Machine-learning estimates, not calculations

compound, space group, case, functional, remark, position of the 0/-1 level above the VBM [eV]
HfO2, Pca21, complex of a Lu_Hf substitution and substitutional Sn on the Hf sublattice, estimated HSE06, shallow levels aren't counted, 0.65